{"formula": "anti-bixbyite Ca3N2", "xc": "ML-r2SCAN", "remark": "without LO-TO splitting", "ω_max(Γ) [cm^-1]": 473}
{"formula": "CdBeTe2", "sg": "Cm", "xc": "ML-r²SCAN+rVV10", "remark": "without LO-TO splitting", "ω_max(Γ) [cm^-1]": 464}
{"formula": "PuZr6O14", "sg": "Pmm2", "xc": "ML-r²SCANh", "remark": "without LO-TO splitting", "ω_max(Γ) [cm^-1]": 722}
{"formula": "Mg3V2Mo18", "sg": "Fd-3m", "xc": "ML-r2SCAN", "remark": "without LO-TO splitting", "ω_max(Γ) [cm^-1]": 342}